Machine-learning estimates, not calculations

Calculations on cubic RbBr(100) on a tetragonal LuVO4(110) substrate with ML-r2SCAN+rVV10 yield an ideal work of separation (W_sep) of 0.24 J m-2. With ML-r2SCAN+rVV10, we obtain for rutile-type CoF2(100) on a tetragonal ZnF2(110) substrate an ideal work of separation (W_sep) of 0.85 J m-2. Calculations on monoclinic Nb2O5(100) on an orthorhombic LaGaO3(110) substrate with ML-r2SCAN+rVV10 yield an ideal work of separation (W_sep) of 1.59 J m-2. Calculations on tetragonal TaTe4(100) on a rhombohedral SrCN2(01-12) substrate with ML-r2SCAN+rVV10 (remark: this method failed a lab check: work of separation) yield an ideal work of separation (W_sep) of 0.28 J m-2. With ML-r2SCAN+rVV10, we obtain for CuAu-I-type MnPt(101) on a hexagonal BaAg5(10-10) substrate an ideal work of separation (W_sep) of 2.19 J m-2. Calculations on Cu3Au-type HfIr3(110) on a tetragonal Mo2N(001) substrate with ML-r2SCAN+rVV10 yield an ideal work of separation (W_sep) of 4.26 J m-2. Calculations on trigonal SiTe2(0001) on an orthorhombic Y4C5(110) substrate with ML-r2SCAN+rVV10 yield an ideal work of separation (W_sep) of 1.57 J m-2. Calculations on P63/mmc C(0001) on P6/mmm SrAg5(10-10) with ML-r2SCAN+rVV10 yield an ideal work of separation (W_sep) of 0.69 J m-2.